compound  space group  system  theory  ionization energy [eV]
BaMgNi$_3$O$_{10}$Sr$_5$(132) slab  Cm  from the bulk band edges  ML-r²SCAN  3.54
gallium molybdenum oxide Ga$_2$MoO$_6$  Cmc2$_1$  (111) surface plane, from the bulk band edges  ML-HSE06  8.73